| compound | functional | unrelaxed work of separation [J/m²] |
|---|---|---|
| ML GaS/AuAl2(111) interface | ML-r²SCAN+rVV10 | 0.32 |
| ML PtS2/Fe(110) interface | ML-r²SCAN+rVV10 | 2.03 |
| monolayer BiOBr on V(110) | ML-r²SCAN+rVV10 | 1.06 |
| monolayer Sb2Te3 on NiSi2(110) | ML-r²SCAN+rVV10 | 0.56 |
| monolayer SnSe on NbN(100) | ML-r²SCAN+rVV10 | 1.52 |
| monolayer Bi2Te3 on As(0001) | ML-r²SCAN+rVV10 | 0.28 |
| ML GaTe/MoSi2(110) interface | ML-r²SCAN+rVV10 | 0.81 |
| ML BiOBr/graphite interface | ML-r²SCAN+rVV10 | 0.26 |
| monolayer ZrS2 on Ta(110) | ML-r²SCAN+rVV10 | 3.12 |
| monolayer BiOI on Pt(111) | ML-r²SCAN+rVV10 | 0.61 |
| monolayer Sb2Te3 on Td-MoTe2 | ML-r²SCAN+rVV10 | 0.27 |
| ML arsenene/Pt3Sn(111) interface | ML-r²SCAN+rVV10 | 1.51 |